Task: estimate the ML-DFT (r2SCAN) result for VW6Ge6 (Immm).
Answer: shear modulus μ 124 GPa

Task: estimate the ML-r2SCAN+rVV10 result for C9Cl8O4S (P-1).
Answer: shear modulus μ 5.5 GPa

Task: estimate the ML-r2SCAN+U result for CuZn4O5 (P-4m2).
Answer: shear modulus μ 38.0 GPa

Q: What does ML-DFT (r2SCAN) give for Mg3Ge5Ru2O17 (Pmc21)?
A: The shear modulus μ is 92 GPa.

Q: What does ML-r2SCAN+rVV10 give for La6Co2Rh (P-31m)?
A: The shear modulus μ is 9.4 GPa.

Task: estimate the ML-DFT (r2SCAN) result for RhOs3 (P63/mmc).
Answer: shear modulus μ 228 GPa

Task: estimate the ML-DFT (r2SCAN) result for MnPt2 (Immm).
Answer: shear modulus μ 85 GPa

Task: estimate the ML-DFT (r2SCAN) result for AuGaTe2 (I-42d).
Answer: shear modulus μ 20.8 GPa

Task: estimate the ML-DFT (r2SCAN) result for KSrP (P63/mmc).
Answer: shear modulus μ 18.7 GPa

Task: estimate the ML-DFT (r2SCAN) result for LiPbZrVO6 (R3m).
Answer: shear modulus μ 51 GPa

Q: What does ML-DFT (r2SCAN) give for BaGeMoO6 (R3m)?
A: The shear modulus μ is 42.6 GPa.

Q: What does ML-DFT (r2SCAN) give for Tb6Co2Ga (I4_1/amd)?
A: The shear modulus μ is 25.1 GPa.